# Output of a DFT surrogate for materials that may not exist

According to ML-r2SCAN with HSE06 band edges, an YH2/GaN(10-10) Schottky junction (remark: this method failed a lab check) has an n-SBH of 0.78 eV.
According to ML-r2SCAN with HSE06 band edges, a Ta3B4/diamond(111) Schottky junction (remark: this method failed a lab check) has an n-SBH of 4.44 eV.
At the ML-r2SCAN with HSE06 band edges level, IrGa on ZnO(0001) (remark: this method failed a lab check) shows an n-SBH of -0.06 eV.
According to ML-r2SCAN with HSE06 band edges, a Pt2Sn3/diamond(001) Schottky junction (remark: this method failed a lab check) has an n-SBH of 4.56 eV.
According to ML-r2SCAN with HSE06 band edges, a VRh/Si(110) Schottky junction, with interfacial P (remark: this method failed a lab check) has an n-SBH of 0.51 eV.
At the ML-r2SCAN with HSE06 band edges level, Cd on GaN(000-1) (remark: this method failed a lab check) shows an n-SBH of 2.14 eV.
At the ML-r2SCAN with HSE06 band edges level, a TiAl2/AlP(001) Schottky junction (remark: this method failed a lab check) shows an n-SBH of 0.47 eV.
According to ML-r2SCAN with HSE06 band edges, a ZrCr2/AlN(000-1) Schottky junction (remark: this method failed a lab check) has an n-SBH of 1.73 eV.
At the ML-r2SCAN with HSE06 band edges level, an YB12/BAs(110) Schottky junction (remark: this method failed a lab check) shows an n-SBH of 1.34 eV.
According to ML-r2SCAN with HSE06 band edges, a Hf5Si3/Si(001) Schottky junction, with interfacial Al (remark: this method failed a lab check) has an n-SBH of 0.33 eV.
According to ML-r2SCAN with HSE06 band edges, a MgIr2/Si(111) Schottky junction (remark: this method failed a lab check) has an n-SBH of 0.64 eV.
At the ML-r2SCAN with HSE06 band edges level, a V2H/ZnO(000-1) Schottky junction (remark: this method failed a lab check) shows an n-SBH of 0.15 eV.
At the ML-r2SCAN with HSE06 band edges level, a Hf5Ge3/3C-SiC(110) Schottky junction (remark: this method failed a lab check) shows an n-SBH of 0.48 eV.
According to ML-r2SCAN with HSE06 band edges, a HfNi2Ga/diamond(111) Schottky junction (remark: this method failed a lab check) has an n-SBH of 4.19 eV.
According to ML-r2SCAN with HSE06 band edges, an AuPb3/In2AsP(110) Schottky junction (remark: this method failed a lab check) has an n-SBH of 0.10 eV.
According to ML-r2SCAN with HSE06 band edges, an IrSn/Si(111) Schottky junction (remark: this method failed a lab check) has an n-SBH of 0.66 eV.
At the ML-r2SCAN with HSE06 band edges level, a WGe2/β-Ga2O3(100) Schottky junction (remark: this method failed a lab check) shows an n-SBH of 0.93 eV.
According to ML-r2SCAN with HSE06 band edges, a NbO/InAlP2(001) Schottky junction (remark: this method failed a lab check) has an n-SBH of 1.19 eV.
According to ML-r2SCAN with HSE06 band edges, a Ca5Sb3/SiGe(001) Schottky junction (remark: this method failed a lab check) has an n-SBH of 0.43 eV.
According to ML-r2SCAN with HSE06 band edges, La2Sb on c-BN(001) (remark: this method failed a lab check) has an n-SBH of 3.47 eV.
At the ML-r2SCAN with HSE06 band edges level, a TiSb/SiGe(001) Schottky junction (remark: this method failed a lab check) shows an n-SBH of 0.52 eV.
According to ML-r2SCAN with HSE06 band edges, VIr on β-Ga2O3(100) (remark: this method failed a lab check) has an n-SBH of 0.41 eV.
At the ML-r2SCAN with HSE06 band edges level, a Ta2AlC/GaAs(110) Schottky junction (remark: this method failed a lab check) shows an n-SBH of 0.28 eV.
According to ML-r2SCAN with HSE06 band edges, a PdH/AlGaSb2(110) Schottky junction (remark: this method failed a lab check) has an n-SBH of 0.44 eV.
At the ML-r2SCAN with HSE06 band edges level, ZrOs2 on Ge(111) (remark: this method failed a lab check) shows an n-SBH of 0.46 eV.
At the ML-r2SCAN with HSE06 band edges level, a Pt3Ga/InGaP2(110) Schottky junction (remark: this method failed a lab check) shows an n-SBH of 0.91 eV.
At the ML-r2SCAN with HSE06 band edges level, a RhGa/α-Ga2O3(0001) Schottky junction (remark: this method failed a lab check) shows an n-SBH of 1.15 eV.
At the ML-r2SCAN with HSE06 band edges level, a NiSi2/O-terminated diamond(001) Schottky junction (remark: this method failed a lab check) shows an n-SBH of 3.10 eV.
At the ML-r2SCAN with HSE06 band edges level, a ScPd2Ga/SiGe(001) Schottky junction (remark: this method failed a lab check) shows an n-SBH of 0.50 eV.
At the ML-r2SCAN with HSE06 band edges level, La3Sn7 on Si(110), with segregated In (remark: this method failed a lab check) shows an n-SBH of 0.65 eV.
According to ML-r2SCAN with HSE06 band edges, CuAl on Si(001), with segregated As (remark: this method failed a lab check) has an n-SBH of 0.33 eV.
At the ML-r2SCAN with HSE06 band edges level, RhPb2 on AlGaAs2(001) (remark: this method failed a lab check) shows an n-SBH of 1.05 eV.